pretty sure the ML-estimated coefficient of thermal expansion of LiY3Si0.5Zr1.5O8F2 is 5.7 10⁻⁶/K
We note that Sn5S4 has an ML-estimated coefficient of thermal expansion of 17.8 10⁻⁶ K⁻¹.